Machine-learning estimates, not calculations

[ML-HSE] monoclinic HfO2 in No. 14, In incorporated on the Hf sublattice next to Te incorporated on the O sublattice (In(Hf)–Te(O)) (remark: shallow levels aren't counted): transition level below conduction band (+3/+1) = 4.08 eV